Surrogate-model predictions

Compound; Space group; Case; Theory; Result
low quartz (SiO2); -; nearest-neighbor pair of Y replacing a Si atom and an Al_Si substitution; estimated HSE06; binding energy (Fermi level at the conduction band's bottom) -1.18 eV
monoclinic HfO2; -; nearest-neighbour configuration of a single Mn interstitial and the Sn-on-Hf substitution; ML-predicted HSE06; binding energy for Sn_Hf(0) + Mn_i(+2) → Sn_Hf–Mn_i(+2) 0.27 eV
wurtzite GaN; P63mc; Ca occupying one Ga site adjacent to the Cl interstitial; estimated HSE06; binding energy (positive if they attract) (Ca_Ga(-1) + Cl_i(0) → Ca_Ga–Cl_i(-1)) 0.62 eV
zinc-blende ZnTe; -; beryllium on the zinc site next to phosphorus on the tellurium site; surrogate HSE06; binding energy with the Fermi level at mid-gap 0.05 eV